Properties predicted by machine learning for known or invented materials (not first-principles results):

Compound & Symmetry & Theory & Bulk resistivity at room temperature [uOhm cm] \\
\hline
BaGa$_{2}$Sn$_{2}$ & P4/nmm & ML-r²SCAN & 25.2 \\